Crystal & Theory & Unrelaxed work of separation [J/m²] \\
\hline
monolayer PtTe2 on Re(0001) & ML-r2SCAN+rVV10 & 1.7 \\
Sc (0001)/single-layer MoTe$_2$ & ML-r2SCAN+rVV10 & 1.6 \\
monolayer GeS on In(001) & ML-r2SCAN+rVV10 & 0.5 \\
In (001)/single-layer WSSe (S side down) & ML-r2SCAN+rVV10 & 0.4 \\
Ti$_3$C$_2$Cl$_2$/single-layer WSSe (S side down) & ML-r2SCAN+rVV10 & 0.3 \\
Pd (100)/single-layer ZrS$_2$ & ML-r2SCAN+rVV10 & 1.8 \\
Cr (110)/single-layer WSi$_2$N$_4$ & ML-r2SCAN+rVV10 & 1.0 \\
Tl (0001)/single-layer MoSSe (S side down) & ML-r2SCAN+rVV10 & 0.5 \\
1T-TaSe$_2$/single-layer MoSe$_2$ & ML-r2SCAN+rVV10 & 0.3 \\
VN (100)/single-layer α-In$_2$Se$_3$ (tetrahedral In down) & ML-r2SCAN+rVV10 & 0.4 \\
MoSi$_2$ (110)/single-layer MoSe$_2$ & ML-r2SCAN+rVV10 & 0.8 \\
VN (100)/single-layer ZrS$_2$ & ML-r2SCAN+rVV10 & 0.9 \\
As (01$\bar{1}$2)/single-layer PtSe$_2$ & ML-r2SCAN+rVV10 & 0.4 \\
monolayer WSSe (S side down) on Y(0001) & ML-r2SCAN+rVV10 & 2.2 \\
monolayer SnS on Cu(100) & ML-r2SCAN+rVV10 & 1.1 \\
Pt$_3$Sn (111)/single-layer antimonene & ML-r2SCAN+rVV10 & 1.7 \\
TiS$_2$/single-layer GaTe & ML-r2SCAN+rVV10 & 0.2 \\
Ta$_2$Se/single-layer ZrS$_2$ & ML-r2SCAN+rVV10 & 0.4 \\
Mg (0001)/single-layer α-In$_2$Se$_3$ (tetrahedral In down) & ML-r2SCAN+rVV10 & 1.0 \\
monolayer InSe on ZrSiTe & ML-r2SCAN+rVV10 & 0.3 \\
Ru (10$\bar{1}$0)/single-layer SnSe$_2$ & ML-r2SCAN+rVV10 & 6.1 \\
W (111)/single-layer SnO & ML-r2SCAN+rVV10 & 2.3 \\
Ti (0001)/single-layer Sb$_2$Te$_3$ & ML-r2SCAN+rVV10 & 4.0 \\
ZrSiS/single-layer WSe$_2$ & ML-r2SCAN+rVV10 & 0.3 \\
monolayer Bi2Te3 on Bi(01-12) & ML-r2SCAN+rVV10 & 0.3 \\
Sc (10$\bar{1}$0)/single-layer InSe & ML-r2SCAN+rVV10 & 5.9 \\
Ru (11$\bar{2}$0)/single-layer HfS$_2$ & ML-r2SCAN+rVV10 & 2.8 \\
Ti$_3$C$_2$Cl$_2$/single-layer α-In$_2$Se$_3$ (octahedral In down) & ML-r2SCAN+rVV10 & 0.3 \\
CuZn (110)/single-layer TiS$_3$ & ML-r2SCAN+rVV10 & 0.7 \\
Au (110)/single-layer SnO & ML-r2SCAN+rVV10 & 1.2 \\
TiTe$_2$/single-layer MoSe$_2$ & ML-r2SCAN+rVV10 & 0.3 \\
Y (10$\bar{1}$0)/single-layer MoSe$_2$ & ML-r2SCAN+rVV10 & 2.2 \\